Estimates for ideal, clean interfaces

ML-predicted r²SCAN+rVV10 run on ThN(100)/CaTi2O4(001) finished: interfacial work of separation = 1.59 J/m2
ML-predicted r²SCAN+rVV10 run on Be(10-10)/KF(100) (remark: this method failed a lab check: work of separation) finished: interfacial work of separation = 0.64 J/m2
ML-predicted r²SCAN+rVV10 run on NdCd(100)/LaCu2(10-11) finished: interfacial work of separation = 2.02 J/m2
ML-predicted r²SCAN+rVV10 run on Fd-3m Ti2C(110) on Cmcm CrB(010) finished: interfacial work of separation = 4.86 J/m2